A fitted model's guesses for possibly hypothetical materials (not simulated directly):

Task: estimate the ML-r2SCAN result for K₂Na₂TaSb₃O₁₂ (01-12) (space group P3m1) (from the bulk band edges).
Answer: ionization energy 6.75 eV

Task: estimate the ML-r2SCAN result for the (001) surface of AgPtSbO6 (space group I212121) (from the bulk band edges).
Answer: ionization energy 6.78 eV